ML estimates for materials that may not exist (not calculations):

Q: What does ML-r2SCAN meta-GGA give for strontium protactinium oxide (SrPaO3) (space group P21/c)?
A: The mean linear thermal expansion at 300 K is 8.8 ppm/K.

Q: What does ML-r2SCAN+U give for strontium magnesium vanadium fluoride (Sr4Mg3VF12) (space group Im-3m)?
A: The predicted band gap is 1.55 eV.